Estimated by a model fitted to DFT

## orthorhombic Si₂N₂O, interstitial Pd (Pdᵢ) diffusion, +2 charge state
ML-estimated r²SCAN results
migration barrier: 0.56 eV

## C [Fd-3m], Ti migration by the vacancy mechanism, diamond-cubic, on C's site, paired with a vacancy of C, charge -1
surrogate r²SCAN results
migration barrier: 7.66 eV

## WC-type TaN, diffusion of N-site Ge via N vacancies
ML-estimated r²SCAN results
migration barrier: 5.07 eV

## fcc Ni, diffusion of Ni-site Ru via Ni vacancies
ML-estimated r²SCAN results
migration barrier: 1.42 eV

## GaAs [F-43m], Ni migration by the interstitial mechanism, zinc-blende, charge +2
surrogate HSE06 results
migration barrier: 0.75 eV

## ordered ferroelectric Hf₀.₅Zr₀.₅O₂, interstitial Au (Auᵢ) diffusion, +2 charge state
surrogate HSE06 results
migration barrier: 1.77 eV

## LaAlO3 [R-3c], Pd migration by the interstitial mechanism, rhombohedral, charge +1
ML-r²SCAN results
migration barrier: 1.73 eV

## BeO [P63mc], As migration by the interstitial mechanism, wurtzite, charge +1
ML-predicted HSE06 results
migration barrier: 1.37 eV

## 4H-SiC, diffusion of C-site Mn via C vacancies, +3 charge state
estimated r²SCAN results
migration barrier: 5.54 eV

## α-quartz GeO₂, interstitial B (Bᵢ) diffusion, +3 charge state
ML-HSE06 results
migration barrier: 0.84 eV

## rock-salt TaC, diffusion of Ta-site Si via Ta vacancies
ML-predicted r²SCAN results
migration barrier: 4.53 eV

## zinc-blende ZnSe, interstitial In (Inᵢ) diffusion, +1 charge state
ML-estimated HSE06 results
migration barrier: 0.92 eV

## wurtzite ZnO, interstitial Ag (Agᵢ) diffusion, +2 charge state
ML-predicted r²SCAN results
migration barrier: 0.53 eV

## MgO [Fm-3m], P migration by the vacancy mechanism, rock-salt, on O's site, paired with a vacancy of O, charge 0
surrogate r²SCAN results
migration barrier: 3.9 eV

## β-Ga₂O₃, interstitial Se (Seᵢ) diffusion, +2 charge state
ML-estimated r²SCAN results
migration barrier: 0.6 eV

## θ-Al₂O₃, interstitial Mo (Moᵢ) diffusion, +1 charge state
ML-predicted r²SCAN results
migration barrier: 0.59 eV

## fluorite-type NiSi₂, diffusion of Si-site Cd via Si vacancies
ML-r²SCAN results
migration barrier: 1.93 eV

## zinc-blende AlAs, diffusion of Al-site Zr via Al vacancies, -2 charge state
ML-estimated r²SCAN results
migration barrier: 1.96 eV

## rutile SnO₂, diffusion of Sn-site As via Sn vacancies, -3 charge state
ML-estimated r²SCAN results
migration barrier: 2.86 eV

## bixbyite In₂O₃, interstitial Br (Brᵢ) diffusion, +3 charge state
ML-HSE06 results
migration barrier: 1.6 eV

## Si [Fd-3m], Ge migration by the interstitial mechanism, diamond-cubic, charge +1
surrogate HSE06 results
migration barrier: 0.82 eV

## HfO2 [P21/c], vanadium migration by the interstitial mechanism, monoclinic, charge 0
surrogate HSE06 results
migration barrier: 2.64 eV

## hexagonal La₂O₃, interstitial P (Pᵢ) diffusion, +1 charge state
ML-predicted HSE06 results
migration barrier: 1.19 eV

## fcc Pt, diffusion of Pt-site Ca via Pt vacancies
estimated r²SCAN results
migration barrier: 1.74 eV

## fcc Ir, diffusion of Ir-site Ge via Ir vacancies
surrogate r²SCAN results
migration barrier: 2.1 eV

## hcp Ru, diffusion of Ru-site Sr via Ru vacancies
ML-predicted r²SCAN results
migration barrier: 2.8 eV